- Zr3Cu3Ga2 in Cmcm: ML-r²SCAN ratio of absorption cross-section to particle volume for a small sphere suspended in water at wavelengths of 400 to 700 nm 19.5 μm²/μm³
- Os$_2$Na$_3$Sb$_5$ in P$\bar{1}$: ML-r²SCAN ratio of absorption cross-section to particle volume for a small sphere suspended in water at wavelengths of 400 to 700 nm 11.6 μm²/μm³
- HgHf$_3$ in Pm$\bar{3}$m: ML-r²SCAN ratio of absorption cross-section to particle volume for a small sphere suspended in water at wavelengths of 400 to 700 nm 17.8 μm²/μm³
- Rh4Pt in Immm: ML-r²SCAN ratio of absorption cross-section to particle volume for a small sphere suspended in water at wavelengths of 400 to 700 nm 6.44 μm²/μm³